Rough figures, taken from calculations and perturbed at random.

We report the approximate HSE06 with spin–orbit coupling shift of the electron barrier for the indium dopant replacing silicon at site 4 of atomic plane 3 (coordinated by 4 Si) at the interface between silicon and amorphous Ti0.33Si0.67, sample 2 as about 0.43 eV.
With approximate HSE06 (VASP, unrelaxed), the shift of the electron barrier for Ga_Si at the a-Ti0.50Si0.50/Si contact (sample 6, plane 1, site 3, neighbours: 4 Ti, 2 Si) is about -0.1 eV.
With exchange and correlation described by approximate HSE06 (VASP, unrelaxed), the shift of the electron barrier for the tin dopant replacing silicon at site 3 of atomic plane 4 (coordinated by 4 Si) at the interface between silicon and amorphous Ni0.50Si0.50, sample 4 is -0.05 eV.
The approximate r2SCAN (VASP, relaxed) data give the shift of the electron barrier for Sn replacing Si in atomic layer 2 of the interface between amorphous Ti0.50(Si,Ge)0.50 and Si0.5Ge0.5 (site 1, coordinated to 3 Ge and 1 Si, wide sample 1) as 0.08 eV.
